Surrogate-model predictions

[estimated HSE06] wurtzite GaN [P63mc], vacancy left by a missing Ga atom paired with substitutional Hf on the Ga site at nearest-neighbour distance (remark: shallow levels aren't counted): transition level for +1/0 relative to the VBM = 0.79 eV
[ML-predicted HSE06] diamond cubic Si, extra Cl atom between lattice sites paired with Nb at a site normally held by Si at nearest-neighbour distance: binding energy evaluated at the conduction band's bottom = 0.98 eV
[surrogate HSE06] wurtzite ZnO, silver on the zinc site paired with niobium replacing a zinc atom (remark: shallow levels aren't counted): transition level above valence band (+2/+1) = 1.93 eV
[ML-predicted HSE06] cuprite Cu2O, carbon atom occupying an oxygen site paired with a sodium atom occupying a copper site: binding energy for C_O(-2) + Na_Cu(0) → C_O–Na_Cu(-2) = -0.4 eV
[ML-predicted r2SCAN] bixbyite Y2O3, Y-site Cd with an adjacent Y vacancy in the -4 charge state: migration energy = 2.38 eV
[ML-predicted HSE06] 4H-SiC, extra Cu atom between lattice sites directly beside an interstitial Cu atom: defect-pair binding energy for Cu_i(-1) + Cu_i(+1) → Cu_i–Cu_i(0) = 1.27 eV
[surrogate HSE06] crystalline InGaZnO4, with Ga and Zn ordered in rows, S replacing an O atom beside a La atom occupying an In site: neutral complex dissociation energy = -0.06 eV
[ML-HSE06] diamond (C), single Co interstitial as a nearest neighbour of one O atom in place of a host C atom (remark: shallow levels aren't counted): transition level above valence band (0/-1) = 3.16 eV
[estimated HSE06] monoclinic HfO2, one N atom in place of a host O atom paired with Sc substituting for Hf at nearest-neighbour distance (remark: shallow levels aren't counted): transition level for +1/-2 relative to the VBM = 2.12 eV
[ML-estimated HSE06] bixbyite In2O3, Be_In-Be_In pair: binding energy of the -1 complex = 0.4 eV
[ML-predicted HSE06] rock-salt MgO, Cd occupying one Mg site next to the F_O substitutional defect: binding energy for Cd_Mg(-1) + F_O(+1) + e⁻ → Cd_Mg–F_O(-1) = 1.18 eV
[estimated HSE06] tungstenite (WS2) [P63/mmc], complex of a single Ti atom replacing W and interstitial O at nearest-neighbour separation (remark: shallow levels aren't counted): 0/-1 thermodynamic level (from VBM) = 0.37 eV
[ML-predicted HSE06] monoclinic ZrO2, substitutional Li on the Zr site in the first coordination shell of the Si-on-Zr substitution (remark: shallow levels aren't counted): thermodynamic charge transition level (0/-1) from the valence band = 1.08 eV
[estimated HSE06] quartz (SiO2) [P3221], complex of substitutional K on the Si site and one Cu atom in an interstitial position at nearest-neighbour separation: reaction energy gain for K_Si(-3) + Cu_i(+1) → K_Si–Cu_i(-2) = 3.28 eV
[ML-estimated HSE06] rutile SnO2, nearest-neighbour configuration of the Ag-on-Sn substitution and Sb occupying one Sn site (remark: shallow levels aren't counted): transition level for -1/-2 relative to the VBM = 1.63 eV
[ML-HSE06] β-Si3N4, single C atom replacing N and the B_Si substitutional defect side by side: binding energy (positive if they attract) (B_Si(-1) + C_N(-1) → B_Si–C_N(-2)) = -0.94 eV